{"formula": "Al₃Fe on top of amorphous SiO₂", "xc": "ML-r²SCAN", "remark": "a learned potential made the glass; this method failed a lab check", "metal gate effective work function [eV]": 3.95}